Zn₅Rh₂Bi in #71
functional: ML-DFT (r2SCAN)
electronic density of states at the Fermi level N(EF): 0.363 per eV per atom

CaSnC₂O₆ in #61
functional: ML-DFT (r2SCAN)
bulk modulus −V(∂P/∂V): 41 GPa

C₁₆K₁₆N₆Br₈ in #5
functional: ML-r²SCAN+rVV10 shifted to the HSE06 gap
ideal solar cell efficiency for a 0.5 μm thick absorber with direct absorption only: 8.0 %

La3Rh2Cu2Ge2Si2 in Immm
functional: ML-DFT (r2SCAN)
worst-axis resistivity scaling figure of merit ρ0 × λ: 26.8 ×10⁻¹⁶ Ω m²

Sn₃RuLa in #11
functional: ML-DFT (r2SCAN)
unscreened Drude ħω_p: 3.16 eV

NaGdNb3Tl9Si2O18 in P4/m
functional: ML-HSE06, on the structure from r²SCAN+U, of the electrons alone, at long wavelengths
optical birefringence: 0.030

SnAl₂S in #122
functional: ML-r²SCAN+rVV10 and r²SCAN
highest thickness coupling coefficient k_t²: 0.65 %

Al₅Cu₃La₂ in #72
functional: ML-DFT (r2SCAN)
maximum plasma frequency: 4.16 eV

CsIr2Si2 in I4/mmm
functional: ML-DFT (r2SCAN)
L* value: 65.9

FeTlO₂ in #186
functional: ML-r²SCAN shifted to the HSE06 gap
direct absorption onset at α = 1 μm⁻¹: 3.08 eV

Bi₃La₂Ba₂ in #199
functional: ML-r²SCAN+rVV10
reflectance at a wavelength of 450 nm: 41.0 %

Ag₅LaCa₄ in #123
functional: ML-DFT (r2SCAN)
reflectance at a wavelength of 650 nm: 59.3 %